Surrogate-model predictions

compound; theory; remark; work per unit area to separate the interface into two free surfaces [J m-2]
Fd-3m ZnFe2O4(100) on Ibam SiSe2(110); ML-estimated r2SCAN+rVV10; -; 0.37
Pnma Ni3B(001) on Pm-3m TmTl(100); ML-estimated r2SCAN+rVV10; -; 3.97
rhombohedral PdCoO2(01-12) with a hexagonal Tc(10-11) overlayer; ML-estimated r2SCAN+rVV10; -; 3.56
trigonal TiTe2(0001) with a TaN(10-11) (P-6m2) overlayer; ML-estimated r2SCAN+rVV10; -; 1.89
trigonal PtTe2(0001) with a cubic MgAu(111) overlayer; ML-estimated r2SCAN+rVV10; -; 0.94
cubic TiC(100) with a hexagonal MnSb(10-10) overlayer; ML-estimated r2SCAN+rVV10; -; 1.53
R-3c GaF3(0001) on P42/mnm SnO2(100); ML-estimated r2SCAN+rVV10; -; 1.2
orthorhombic Li2PdO2(011) with a cubic ScAl3(111) overlayer; ML-estimated r2SCAN+rVV10; this method failed a lab check: work of separation; 1.18